Estimated by a model fitted to DFT

Compound; Method; Remark; Ideal work of separation [J/m^2]
film of Cu₂O (110) on Lu₂Sn₂O₇ (110); estimated r2SCAN+rVV10; -; 1.29
film of BAs (110) on CaCd₂As₂ (0001); estimated r2SCAN+rVV10; -; 0.46
film of Fe₃Al (110) on ScAl₃ (110); estimated r2SCAN+rVV10; -; 3.36
AgMg(110) on La2O3(0001) (A-type sesquioxide structure); estimated r2SCAN+rVV10; this method failed a lab check: a work of adhesion's change between two substrates; 1.01
film of Mo₃Si (100) on In₂S₃ (001); estimated r2SCAN+rVV10; this method failed a lab check: work of separation; 2.19
film of ScAl₃ (111) on TmAu (111); estimated r2SCAN+rVV10; -; 2.34
film of SiC₂N₄ (110) on SrTiO₃ (110); estimated r2SCAN+rVV10; -; 1.02
film of SrHg (100) on Mo₂N (101); estimated r2SCAN+rVV10; -; 2.64